Rough figures, taken from calculations and perturbed at random

crystal & space group & case & method & remark & result \\
\hline
crystalline InGaZnO4, with Ga and Zn ordered in rows & - & first-neighbour pair formed by a single F interstitial and Al at a site normally held by Zn & approximate HSE06 & the host may rearrange around Al_Zn–F_i(+1); F_i can rearrange into a lower defect & binding energy (Fermi level at the valence band's top) 0.19 eV \\
beta-Ga2O3 & C2/m & F on O's site next to Sn on Ga's site & approximate HSE06 & - & binding energy of the +2 complex -0.84 eV \\